{"formula": "HfNbSn", "sg": "I4mm", "xc": "ML-DFT (r2SCAN)", "G [GPa]": 53}
{"formula": "In(101) on top of Ta2Si(112)", "xc": "ML-r2SCAN+rVV10", "remark": "this method failed a lab check", "interfacial cleavage energy [J m⁻²]": 2.37}
{"formula": "CsLiAl4Sb2Te4 (11-2)", "sg": "C2", "xc": "an ML model of the study of adsorption in HSE06 (starting from r2SCAN+rVV10's structures)", "energy of adsorption of CO from the Heyd–Scuseria–Ernzerhof (HSE06) functional [eV]": -0.48}
{"formula": "YIrGa4Al", "sg": "P4/mmm", "xc": "ML-DFT (r2SCAN)", "predicted band-gap energy [eV]": 0.00}